* amorphous Zr46Hf54: ML-r²SCAN (remark: a learned potential made the glass) formation energy 0.11 eV/atom
* Ru2AlSi (No. 123), (1 1 0)-oriented surface: ML-r²SCAN work function 4.78 eV
* monolayer MoSi2N4 on IrO2(110): ML-r2SCAN+rVV10 unrelaxed work of separation 0.51 J/m²
* amorphous Si62Al29Sr9 oxide: ML-r²SCAN (remark: a learned potential made the glass) formation energy -3.02 eV/atom
* amorphous Sn53Ta47 oxynitride with 35% N: an ML model of a learned potential density 6.09 g/cm³
* non-crystalline Sb19Ge4Se50Te27: ML-r2SCAN+D3 (remark: a learned potential made the glass) formation energy -0.05 eV/atom
* YRh5 on InGaAs2(110): ML-r2SCAN with HSE06 band edges (remark: this method failed a lab check) electron barrier -0.08 eV
* ordered Ba0.5Sr1.5Sn (No. 11), (1 0 -2)-oriented surface: ML-r²SCAN surface energy 0.55 J/m2
* Ca5GeTe6 (No. 12): ML-r2SCAN+rVV10 bulk modulus 42.9 GPa
* strontium (No. 191), isolated Fe solute atom: ML-r²SCAN heat of solution from its element 1.55 eV
* Ta5W3 (No. 15), (0 2 1)-oriented surface: ML-r²SCAN work function 4.28 eV
* Al7CoN8 (No. 62): ML-r2SCAN, quasi-harmonic to first order mean linear thermal expansion at 300 K by r2SCAN 3.5 10⁻⁶/K